Surrogate-model predictions

Formula & Space group & Case & Theory & Result \\
\hline
alpha-Al2O3 & R-3c & Be on Al's site next to interstitial Cu & surrogate HSE06 & E$_{bind}$ (energy released on pairing) for Be$_\text{Al}^{0}$ + Cu$_\text{i}^{2+}$ → (Be$_\text{Al}$–Cu$_\text{i}$)$^{2+}$ 1.74 eV \\
monoclinic ZrO2 & P21/c & Mn on Zr's site next to a vacancy of O & ML-predicted HSE06 & E$_{bind}$ (energy released on pairing) for Mn$_\text{Zr}^{-}$ + V$_\text{O}^{2+}$ → (Mn$_\text{Zr}$–V$_\text{O}$)$^{+}$ 1.05 eV \\